# A fitted model's guesses for materials that may not exist (not calculations)

- single-layer GeS contacted by Mo(111): ML-r2SCAN+rVV10 unrelaxed work of separation 4.5 J/m²
- single-layer WSSe (Se side down) contacted by NiTe2: ML-r2SCAN+rVV10 unrelaxed work of separation 0.3 J/m²
- single-layer TiS3 contacted by Ti3C2Cl2: ML-r2SCAN+rVV10 unrelaxed work of separation 0.3 J/m²
- single-layer h-BN contacted by TiN(100): ML-r2SCAN+rVV10 unrelaxed work of separation 0.4 J/m²
- single-layer SnO contacted by Ni(111): ML-r2SCAN+rVV10 unrelaxed work of separation 1.8 J/m²
- monolayer BiOCl on VTe2: ML-r2SCAN+rVV10 unrelaxed work of separation 0.2 J/m²
- monolayer ZrSe2 on Ni(100): ML-r2SCAN+rVV10 unrelaxed work of separation 1.6 J/m²
- monolayer MoSi2N4 on Pt3Sn(111): ML-r2SCAN+rVV10 unrelaxed work of separation 0.5 J/m²
- single-layer α-In2Se3 (tetrahedral In down) contacted by CoSi2(110): ML-r2SCAN+rVV10 unrelaxed work of separation 0.8 J/m²
- single-layer α-In2Se3 (tetrahedral In down) contacted by Ag(110): ML-r2SCAN+rVV10 unrelaxed work of separation 0.6 J/m²
- single-layer α-In2Se3 (octahedral In down) contacted by Mo(111): ML-r2SCAN+rVV10 unrelaxed work of separation 4.3 J/m²
- single-layer WSe2 contacted by Ni(111): ML-r2SCAN+rVV10 unrelaxed work of separation 1.1 J/m²
- single-layer HfS2 contacted by Au(111): ML-r2SCAN+rVV10 unrelaxed work of separation 0.5 J/m²
- single-layer Bi2Te3 contacted by graphite: ML-r2SCAN+rVV10 unrelaxed work of separation 0.3 J/m²
- single-layer GaTe contacted by IrO2(110): ML-r2SCAN+rVV10 unrelaxed work of separation 0.6 J/m²
- monolayer SnO on Mo(100): ML-r2SCAN+rVV10 unrelaxed work of separation 2.4 J/m²